thorium titanium telluride (ThTiTe) in Pnma by ML-HSE06 => estimated bandgap energy 0.00 eV
TlErSe2 in R-3m by ML-HSE06 (remark: 4f levels left out) => estimated bandgap energy 1.64 eV
Ba6In2O9 in I4/m by ML-HSE06 => estimated bandgap energy 3.50 eV
rubidium strontium niobium oxide (RbSrNbO4) in P212121 by ML-evGW0 => estimated bandgap energy 7.25 eV
Lu2GeSe4 in I-42d by ML-HSE06 => estimated bandgap energy 1.81 eV
Be2LaPaO6 in P21/c by ML-HSE06 => estimated bandgap energy 5.13 eV
Y8Bi3Te4Se in R-3m by ML-HSE06 => estimated bandgap energy 0.00 eV
Cs3U2Ge2O11 in P21/c by ML-HSE06 => estimated bandgap energy 3.47 eV
indium aluminum tin oxide (InAlSnO5) in Pbam by ML-HSE06 => estimated bandgap energy 3.64 eV
thallium zirconium selenide (Tl2ZrSe4) in C2/m by ML-HSE06 => estimated bandgap energy 1.06 eV
In-Fe-Pd-W compound In3Fe5Pd5W in P-6 by ML-HSE06 => estimated bandgap energy 0.00 eV
calcium hydride (CaH2) in Pnma by ML-HSE06 => estimated bandgap energy 4.06 eV
Ba2MgVSi4SbO14 in P-1 by ML-HSE06 => estimated bandgap energy 2.98 eV
thallium protactinium cerium sulfide (Tl4PaCe3S8) in R-3m by ML-HSE06 => estimated bandgap energy 1.17 eV
Dy2Ti2O7 in Fd-3m by ML-DD-RSH-CAM (remark: 4f levels left out) => estimated bandgap energy 5.47 eV
ordered MnZn5Se5.5S0.5 in P-43m by ML-GW (G0W0 from r2SCAN) => estimated bandgap energy 2.54 eV
C11H9Br2SO6 in P-1 by ML-HSE06 => estimated bandgap energy 3.47 eV
erbium indium ruthenium oxide (Er7In8RuO24) in P42/mcm by ML-HSE06 (remark: 4f levels left out) => estimated bandgap energy 2.35 eV
Li2RuF6 in P42/mnm by ML-HSE06 => estimated bandgap energy 2.68 eV
vanadium tin oxide (V2Sn2O7) in C2/m by ML-HSE06 => estimated bandgap energy 2.54 eV
RhAs2O6 in P42/mnm by ML-HSE06 => estimated bandgap energy 0.00 eV
IrO3(NO2)2 in R-3 by ML-HSE06 => estimated bandgap energy 0.70 eV
Sr8B7In2N11Se4 in C2 by ML-HSE06 => estimated bandgap energy 2.07 eV
Zn2SnP2Se in I-4m2 by ML-HSE06 => estimated bandgap energy 1.59 eV